Dy2MnZn2Sn5Ir3 (space group P-1) was studied in ML-r2SCAN, where its bulk modulus equals 105 GPa. C6H2PO2F5 (space group P21) was studied in ML-r2SCAN+rVV10, where its bulk modulus equals 13 GPa. Within ML-r2SCAN+U, SrMg2(PO4)2 (space group P-1) is found to have a bulk modulus of 72 GPa. Mg2Pt5Ge (space group Pbam) was studied in ML-r2SCAN, where its bulk modulus equals 188 GPa.